Estimated by a model fitted to DFT

α-GaGeTe(0001)/trigonal SrSb₂O₆(101̄1) stack by surrogate r2SCAN+rVV10 → work of separation (WoS) 0.35 J m⁻²
Fm-3m LiH(100) on I-42d AgGaTe2(103) by surrogate r2SCAN+rVV10 → work of separation (WoS) 0.38 J m⁻²
B1 HoS(100)/face-centered cubic Al(110) stack by surrogate r2SCAN+rVV10 → work of separation (WoS) 1.26 J m⁻²
Pm-3m Ni3Ge(111) on P63/mmc V2GaC(0001) by surrogate r2SCAN+rVV10 → work of separation (WoS) 5.21 J m⁻²
rhombohedral BiI₃(0001)/cubic BeSe(111)A stack by surrogate r2SCAN+rVV10 → work of separation (WoS) 0.33 J m⁻²
trigonal BaSb₂O₆(101̄2)/monoclinic YTaO₄(001) stack by surrogate r2SCAN+rVV10 → work of separation (WoS) 1.47 J m⁻²
Fm-3m LiBr(100) on P-1 CaGe2O5(010) by surrogate r2SCAN+rVV10 → work of separation (WoS) 0.53 J m⁻²
matlockite-type BaHCl(001)/cubic BaZrO₃(100) stack by surrogate r2SCAN+rVV10 → work of separation (WoS) 0.78 J m⁻²
rhombohedral PdCoO₂(011̄5)/cubic Rb₂O(111) stack by surrogate r2SCAN+rVV10 (remark: this method failed a lab check: work of separation) → work of separation (WoS) 0.96 J m⁻²
cubic GeTe(110)/cubic CdSe(100) stack by surrogate r2SCAN+rVV10 → work of separation (WoS) 0.41 J m⁻²
face-centered cubic Pb(111)/tetragonal ZnGeP₂(101) stack by surrogate r2SCAN+rVV10 (remark: this method failed a lab check: work of separation) → work of separation (WoS) 0.95 J m⁻²
fcc Cu(111)/α-CaF₂(110) stack by surrogate r2SCAN+rVV10 (remark: this method failed a lab check: work of separation) → work of separation (WoS) 0.47 J m⁻²
CuAu(101) on TiO2(110) (brookite structure) by surrogate r2SCAN+rVV10 (remark: this method failed a lab check: a work of adhesion's change between two substrates) → interfacial cleavage energy 0.69 J m⁻²
tetragonal Zr₂Si(001)/cubic TaC(100) stack by surrogate r2SCAN+rVV10 → work of separation (WoS) 3.17 J m⁻²
R-3m Ti5Al2C3(0001) on Im-3m Mo(100) by surrogate r2SCAN+rVV10 → work of separation (WoS) 4.25 J m⁻²
tetragonal Ti₅Se₄(100)/orthorhombic SrN₆(011) stack by surrogate r2SCAN+rVV10 (remark: this method failed a lab check: work of separation) → work of separation (WoS) 0.46 J m⁻²
rhombohedral Pd₂₀Te₇(011̄2)/NiAs-type RhTe(101̄0) stack by surrogate r2SCAN+rVV10 → work of separation (WoS) 1.47 J m⁻²
P63/mmc Sr(10-11) on P-3m1 CaCd2P2(10-11) by surrogate r2SCAN+rVV10 (remark: this method failed a lab check: work of separation) → work of separation (WoS) 1.48 J m⁻²
D019 Ti₃Al(0001)/hexagonal Zr₃Al₃C₅(0001) stack by surrogate r2SCAN+rVV10 → work of separation (WoS) 3.11 J m⁻²
monoclinic TaSb₂(001)/cubic CdSe(110) stack by surrogate r2SCAN+rVV10 (remark: this method failed a lab check: work of separation) → work of separation (WoS) 1.41 J m⁻²
AgMg(110) on Pd₂Si(0001) (Fe2P structure) by surrogate r2SCAN+rVV10 (remark: this method has passed no lab check, and failed one on pairs that react) → interfacial cleavage energy 2.4 J m⁻²
tetragonal SrGa₄(112)/H-phase Ti₂AlN(0001) stack by surrogate r2SCAN+rVV10 → work of separation (WoS) 3.1 J m⁻²
fcc Cu(111)/rhombohedral Ca₂AsI(101̄4) stack by surrogate r2SCAN+rVV10 (remark: this method failed a lab check: work of separation) → work of separation (WoS) 1.18 J m⁻²
Ga(010) on TaSi₂(112̄1) (C40 structure) by surrogate r2SCAN+rVV10 (remark: this method has passed no lab check, and failed one on pairs that react) → interfacial cleavage energy 2.2 J m⁻²